Calculated results with some random noise added

Crystal; Symmetry; System; Theory; Remark; Transition level below conduction band (+1/0) [eV]
HfZrO4; Pc; Ga on Hf's site next to Mg on Hf's site, an ordered alloy; approximate HSE06; "the host may rearrange around Ga_Hf–Mg_Hf(+1); the host may rearrange around Ga_Hf–Mg_Hf(0)"; 4.47